BeTe(110) with a Ta overlayer; ML-r2SCAN; γ_int: 0.92 J/m2
orthorhombic BaBeO2 [Cmce, no. 64]; ML-HSE06; estimated bandgap: 5.62 eV
V2Ga5 on AlN(000-1); ML-r²SCAN with HSE06 band edges (remark: this method failed a lab check); n-SBH: 2.18 eV
film of Re(0001) on rock salt-structured KCl(110); ML-r²SCAN+rVV10 with HSE06 band edges; n-SBH: 2.49 eV
orthorhombic Ba7Cu16MgO24 [Pmm2, no. 25]; ML-r²SCAN+U; E_form: -1.54 eV atom⁻¹
NO2F [Cmcm], (041) surface, from the bulk band edges; ML-r²SCAN+rVV10; ionization potential: 8.77 eV
GdNpO5 [C2/c]; ML-r²SCAN, quasi-harmonic to first order; mean linear thermal expansion coefficient at room temperature from r2SCAN: 5.2 10⁻⁶/K
SZr15O6N18 [R3], neutral N vacancy, N-rich; ML-r2SCAN; defect formation energy: 0.62 eV
MgS/Cd0.25Mg0.75S on Ge(110); ML-HSE06+SOC (remark: this method failed a lab check); barrier height for holes going from MgS to Cd0.25Mg0.75S: -0.33 eV
monoclinic Lu5Cu4Zr10N20(112) surface [C2/m, no. 12]; ML-r2SCAN; γ_surf: 1.40 J/m2
tetragonal CeCo2Ge2(110) surface [I4/mmm, no. 139]; ML-RPBE; carbon adsorption energy calculated with the RPBE functional: 2.38 eV
amorphous Ge49Pd40Sn11 oxide; ML-r²SCAN+rVV10 (remark: a learned potential made the glass); elastic modulus: 62 GPa
hexagonal K2Pb3ThF12(21-31) surface [P-6, no. 174]; ML-r2SCAN; ionization potential: 6.92 eV
Ga6Sb2PTe3 [C2/m]; ML-r²SCAN+rVV10; ħω_p: 3.37 eV
monolayer Sb2Te3 in contact with Ru(0001); ML-r²SCAN+rVV10; unrelaxed interfacial cleavage energy: 1.99 J/m2
In0.5Al0.125Ga0.375As/In0.5Al0.5As0.875Sb0.125 interface, pseudomorphic on InP(001); ML-HSE06+SOC (remark: this method failed a lab check); barrier height for holes going from In0.5Al0.125Ga0.375As to In0.5Al0.5As0.875Sb0.125: 0.00 eV